Surrogate-model predictions

Q: What does estimated r²SCAN+rVV10 give for the Fm3̄m YB₁₂ (110)/P6₃mc AlN (112̄0) interface (remark: this method failed a lab check: work of separation)?
A: The ideal work of separation (W_sep) is 3.1 J m⁻².

Q: What does estimated r²SCAN+rVV10 give for the Pnma GdGaO₃ (100)/Ia3̄ Gd₂O₃ (110) interface?
A: The ideal work of separation (W_sep) is 1.3 J m⁻².

Q: What does estimated r²SCAN+rVV10 give for the I4/mmm In (110)/P4/mmm NbRu (110) interface?
A: The ideal work of separation (W_sep) is 2.8 J m⁻².

Task: estimate the estimated r²SCAN+rVV10 result for the Pca2₁ ZrO₂ (210)/P3̄m1 MgBe₂N₂ (0001) interface.
Answer: ideal work of separation (W_sep) 1.3 J m⁻²

Q: What does estimated r²SCAN+rVV10 give for the P4̄m2 Si₃Ge (110) [diamond structure (100)]/F4̄3m GaAs (100) interface?
A: The ideal work of separation (W_sep) is 3.1 J m⁻².

Task: estimate the estimated r²SCAN+rVV10 result for the P6₃/mcm Nb₅N₆ (0001)/Pmmn Cu₃Al (100) interface.
Answer: ideal work of separation (W_sep) 2.4 J m⁻²

Task: estimate the estimated r²SCAN+rVV10 result for Ir(001) on Ca-ended CaSnO3(010) (orthorhombic perovskite structure) (remark: this method failed a lab check: a work of adhesion's change between two substrates).
Answer: separation work 1.4 J m⁻²

Task: estimate the estimated r²SCAN+rVV10 result for the P4₂/mnm MoO₂ (100)/P6/mmm YSi₂ (101̄0) interface.
Answer: ideal work of separation (W_sep) 1.9 J m⁻²

Q: What does estimated r²SCAN+rVV10 give for the Pm3̄m NdZn (111)/F4̄3m AlSb (111)B interface (remark: this method failed a lab check: work of separation)?
A: The ideal work of separation (W_sep) is 2.1 J m⁻².

Task: estimate the estimated r²SCAN+rVV10 result for the Pnma Ni₂Si (100)/Pnma Pt₃Ge₂ (100) interface.
Answer: ideal work of separation (W_sep) 3.5 J m⁻²

Task: estimate the estimated r²SCAN+rVV10 result for Fdd2 Ag2O3(010) on R-3m RbLaO2(10-14).
Answer: ideal work of separation (W_sep) 1.7 J m⁻²

Q: What does estimated r²SCAN+rVV10 give for a film of Tl (0001) on CaCO₃ (101̄4) (remark: this method failed a lab check: a work of adhesion's change between two substrates)?
A: The separation work is 0.4 J m⁻².

Q: What does estimated r²SCAN+rVV10 give for the C2/m BiSe₂ (100)/P3̄m1 SrZn₂As₂ (101̄1) interface?
A: The ideal work of separation (W_sep) is 0.6 J m⁻².

Task: estimate the estimated r²SCAN+rVV10 result for the Fm3̄m Ca (100)/Cmcm YGe₃ (021) interface.
Answer: ideal work of separation (W_sep) 2.1 J m⁻²

Task: estimate the estimated r²SCAN+rVV10 result for the R3̄m Bi₃Se₄ (0001)/Cmcm ZrGe₂ (010) interface.
Answer: ideal work of separation (W_sep) 1.5 J m⁻²

Q: What does estimated r²SCAN+rVV10 give for the Pm3̄n Nb₃Au (111)/Fm3̄m Cu (110) interface?
A: The ideal work of separation (W_sep) is 4.1 J m⁻².